Approximate values from a learned model

Within ML-DFT (r2SCAN), SrIn4SnWN8 (space group #152) is found to have a formation energy of -0.27 eV/atom.

Within ML-DFT (r2SCAN), RhMg2(AsO4)2 (space group #2) is found to have a formation energy of -1.79 eV/atom.

Within ML-r2SCANh, SrSbO2Cl (space group #88) is found to have a formation energy of -2.29 eV/atom.

Within ML-r2SCAN+rVV10, CeTl2SnSeBrCl4 (space group #55) is found to have a formation energy of -1.54 eV/atom.

Within ML-DFT (PBEsol), Sc3Ti4N8 (space group I4/mmm) is found to have a formation energy of -1.80 eV/atom.

Sr8Ca3B6H2N14 (space group #2) was studied in ML-DFT (r2SCAN), where its formation energy equals -1.24 eV/atom.

Within ML-DFT (r2SCAN), Ti3P (space group #82) is found to have a formation energy of -0.92 eV/atom.

BaB3N3F2 (space group #2) was studied in ML-DFT (r2SCAN), where its formation energy equals -2.23 eV/atom.

Within ML-DFT (r2SCAN), LiSc2F3 (space group Cmcm) is found to have a formation energy of -2.92 eV/atom.

Hf4NiP (space group #124) was studied in ML-DFT (r2SCAN), where its formation energy equals -0.67 eV/atom.

Within ML-DFT (r2SCAN), Sc2Pt9Ge (space group #123) is found to have a formation energy of -0.83 eV/atom.

Si18H14FTeO2 (space group P-1) was studied in ML-r2SCAN+rVV10, where its formation energy equals -0.30 eV/atom.

GaCr4N3 (space group P63/mmc) was studied in ML-DFT (r2SCAN), where its formation energy equals -0.52 eV/atom.

Ca2CdC6N6O6 (space group #15) was studied in ML-r2SCAN+rVV10, where its formation energy equals -1.12 eV/atom.

Within ML-DFT (r2SCAN), Bi5Gd3F12 (space group #14) is found to have a formation energy of -3.03 eV/atom.

Within ML-DFT (r2SCAN), Zn6Sb3Pb2Au32N9 (space group #71) is found to have a formation energy of 0.06 eV/atom.